Surrogate-model predictions

With ML-predicted r2SCAN+rVV10, we obtain for Fm-3m Ir(100)/P4/mmm TiAl(110) a work of interfacial separation of 5.81 J/m2.
With ML-predicted r2SCAN+rVV10, we obtain for Pm-3m ZrIr3(100) on Fm-3m CsH(100) (remark: this method failed a lab check: work of separation) a work of interfacial separation of 1.81 J/m2.
With ML-predicted r2SCAN+rVV10, we obtain for C2/m CuAl(001)/I4/mmm Rb₂HgO₂(001) (remark: this method failed a lab check: work of separation) a work of interfacial separation of 0.43 J/m2.
Calculations on Fd-3m YNi2(110) on Fm-3m Ni(100) with ML-predicted r2SCAN+rVV10 yield a work of interfacial separation of 4.29 J/m2.
Calculations on P6₃/mmc Pm(0001)/Fm-3m La(111) with ML-predicted r2SCAN+rVV10 yield a work of interfacial separation of 1.87 J/m2.
Calculations on I4/mmm In(101) on R-3c NaNO3(0001) with ML-predicted r2SCAN+rVV10 (remark: this method failed a lab check: work of separation) yield a work of interfacial separation of 0.27 J/m2.
Calculations on I-42m V₃S(110)/P4₂/mnm ZnF₂(110) with ML-predicted r2SCAN+rVV10 (remark: this method failed a lab check: work of separation) yield a work of interfacial separation of 1.34 J/m2.
With ML-predicted r2SCAN+rVV10, we obtain for Fm-3m KI(100) on I-42m Cu2CdSiTe4(110) a work of interfacial separation of 0.26 J/m2.
Calculations on P-4m2 AlGaAs2(100) [zincblende (110)] on Fm-3m Ba2MgWO6(111) with ML-predicted r2SCAN+rVV10 yield a work of interfacial separation of 1.08 J/m2.
With ML-predicted r2SCAN+rVV10, we obtain for Pm-3m TaIr₃(110)/Fd-3m Si(100) (remark: this method failed a lab check: work of separation) a work of interfacial separation of 4.87 J/m2.
Calculations on Pm-3m HfIr₃(110)/Fm-3m CaS(100) with ML-predicted r2SCAN+rVV10 (remark: this method failed a lab check: work of separation) yield a work of interfacial separation of 1.61 J/m2.
With ML-predicted r2SCAN+rVV10, we obtain for R3c LiNbO₃(11-20)/I4/mmm Sr₄P₂O(101) a work of interfacial separation of 1.19 J/m2.
Calculations on P6₃/mmc Ho(0001)/P4/mmm NbRu(101) with ML-predicted r2SCAN+rVV10 yield a work of interfacial separation of 3.6 J/m2.
Calculations on P63/mmc Zr(10-10) on Cmcm Zr3AlN(010) with ML-predicted r2SCAN+rVV10 yield a work of interfacial separation of 3.62 J/m2.
Calculations on Pmn2₁ TaIrTe₄(001)/Immm Rb₂PtS₂(011) with ML-predicted r2SCAN+rVV10 (remark: this method failed a lab check: work of separation) yield a work of interfacial separation of 0.37 J/m2.
Calculations on P6₃/mmc Ti₃SiC₂(0001)/P2₁/c Sr₂B₂O₅(100) with ML-predicted r2SCAN+rVV10 (remark: this method failed a lab check: work of separation) yield a work of interfacial separation of 1.16 J/m2.
With ML-predicted r2SCAN+rVV10, we obtain for Fm-3m YP(100)/I4₁md NbAs(001) a work of interfacial separation of 2.7 J/m2.
Calculations on Pm-3m YPd₃(100)/P-3m1 Ba₅Ta₄O₁₅(0001) with ML-predicted r2SCAN+rVV10 (remark: this method failed a lab check: work of separation) yield a work of interfacial separation of 1.07 J/m2.
With ML-predicted r2SCAN+rVV10, we obtain for Ir(111) deposited on fluorite-structured PbF₂(110) (remark: this method failed a lab check: a work of adhesion's change between two substrates) a work of separation (WoS) of 0.67 J/m2.
With ML-predicted r2SCAN+rVV10, we obtain for Pm-3m TbHg(110)/P4₂/mnm GeO₂(100) (remark: this method failed a lab check: work of separation) a work of interfacial separation of 3.18 J/m2.
With ML-predicted r2SCAN+rVV10, we obtain for Pm-3m NiAl(110)/Fm-3m LaS(100) a work of interfacial separation of 1.86 J/m2.
Calculations on I4/mmm TaNi₂(001)/Fm-3m Rb₂Se(110) with ML-predicted r2SCAN+rVV10 (remark: this method failed a lab check: work of separation) yield a work of interfacial separation of 1.04 J/m2.
With ML-predicted r2SCAN+rVV10, we obtain for Pm-3m FeNi3(110) on P63/mmc MoTe2(0001) (remark: this method failed a lab check: work of separation) a work of interfacial separation of 1.35 J/m2.
Calculations on R-3m B₁₃C₂(01-15)/P2₁/m Ir₄Si₅(001) with ML-predicted r2SCAN+rVV10 yield a work of interfacial separation of 2.86 J/m2.